Approximate values from a learned model for real and hypothetical materials (not simulated directly)

Calculations on cubic LiFr2SbCl6 (space group Fm-3m) with ML-r²SCAN with spin–orbit coupling yield a valence spin splitting of 0.00 meV.